Values estimated by a neural network for known or invented materials (not calculations).

Cr3Pd12Zn [P4/mmm] / ML-DFT (r2SCAN) / formation energy from the elements -0.20 eV per atom
ZrSb4O8 [P-4b2] / ML-r2SCAN+rVV10 / formation energy from the elements -1.94 eV per atom